Estimates, from a fitted model

Columns: ML-estimated Debye temperature [K]; ML-estimated polycrystalline Young's modulus [GPa]
YZrFe11 is 398 180
Br₃SeTi is 139 18
LaAg₀.₁₈Cu₀.₂₂Te₂ is 205 64
MnSi₂ (manganese disilicide) is 729 290
ZrP5 [P21/m] is 430 120
LuPb [Pm3̄m, No. 221] is 172 76
NiRuSnTa is 231 150
Cd₅Pd₆Tb₃ is 208 90